Machine-learning estimates for possibly hypothetical materials (not simulated directly)

| formula | space group | case | functional | remark | result |
|---|---|---|---|---|---|
| Fe5Ni2Bi intermetallic | I4/mcm | (001) surface plane | ML-DFT (r2SCAN) | - | surface energy γ 0.6 J m-2 |
| amorphous As59Mg41 oxynitride with 32% N | - | - | ML-DFT (r2SCAN) | a learned potential made the glass | estimated E_g including tail states 2.7 eV |
| amorphous Ga64Ta28Mg8 oxide | - | - | an ML model of a learned potential | - | density ρ 5.3 g/cm3 |
| TiGe3Bi2O11 | Immm | - | ML-r2SCAN+rVV10 | without LO-TO splitting | ω_max(Γ) 811 cm^-1 |
| amorphous tungsten potassium phosphorus oxide (K/(W+K+P) = 0.3, P/(W+K+P) = 0.16) | - | - | ML-r2SCAN+rVV10 | a learned potential made the glass | formation energy -2.4 eV atom⁻¹ |
| Y7HfSi8O28 | P1 | - | ML-r2SCAN and HSE06 | - | static k value 10 |
| LaAsTe(001)/CaHBr(001) | - | - | ML-r2SCAN+rVV10 with HSE06 band edges | - | valence band step from the substrate to the film 3.5 eV |
| CrRhBr6 | C2 | - | ML-r2SCAN+U+rVV10 | - | effective mass of holes 2.8 m₀ |
| CuTa2O6 | P42/mnm | interstitial Cu, in the growth that favours it most | ML-r2SCAN with HSE06 band edges | further charges may be stable | formation energy ΔE_f with the Fermi level at the center of the bandgap 1.1 eV |
| arsenene monolayer on a Hf(0001) electrode | - | - | ML-r2SCAN+rVV10 with HSE06 band edges | this method failed a lab check | electron injection barrier 1.1 eV |
| PaSb | Fm-3m | - | ML-DFT (r2SCAN) | - | formation energy -0.6 eV atom⁻¹ |
| PtS2(0001) on Y3TaO7(110) | - | - | ML-r2SCAN+rVV10 | this method failed a lab check | work per unit area to separate the interface into two free surfaces 0.5 J m-2 |
| amorphous Ge3SiSe6 | - | - | an ML model of a learned potential | - | density ρ 4.1 g/cm3 |
| amorphous Mo50P25Zr15Sr10 oxide | - | - | ML-r2SCAN+rVV10 | a learned potential made the glass | density ρ 4.3 g/cm3 |
| GeBi15Se3S14 | C2/m | - | ML-r2SCAN+rVV10 | - | estimated band gap 0.0 eV |
| Cs3K9B2Sb6(012) surface | Pmmn | - | ML-r2SCAN+rVV10 | - | surface energy γ 0.3 J m-2 |
| amorphous Si65Zr21Ca14 oxynitride with 40% N | - | - | ML-r2SCAN+rVV10 | a learned potential made the glass | density ρ 3.4 g/cm3 |
| NaLi2MnNb2Mo3O18 | P2_1/c | - | ML-hybrid DFT (HSE06) | - | estimated band gap 2.6 eV |
| NaY(PO4)F | C2/m | - | ML-r2SCAN+U | - | effective mass of holes 7 m₀ |
| Sc5Sn3 in contact with SiGe(110) | - | - | ML-r2SCAN with HSE06 band edges | this method failed a lab check | electron injection barrier 0.5 eV |
| monolayer MoSSe (Se side down) on As(01-12) | - | - | ML-r2SCAN+rVV10 with HSE06 band edges | this method failed a lab check | electron injection barrier 0.8 eV |
| amorphous Se-S-Ge-As (28 at.% S, 17 at.% Ge and 6 at.% As, balance Se) | - | - | ML-r2SCAN with HSE06's shift | a learned potential made the glass; this method failed a lab check | estimated Tauc bandgap E_g 1.9 eV |
| Li4O | R-3m | - | ML-DFT (r2SCAN) | - | formation energy -1.1 eV atom⁻¹ |
| WO(P2O7) | C2/m | Ga_W center, in the growth that favours it most | ML-r2SCAN+rVV10 with HSE06 band edges | further charges may be stable | formation energy ΔE_f with the Fermi level at the center of the bandgap 4.0 eV |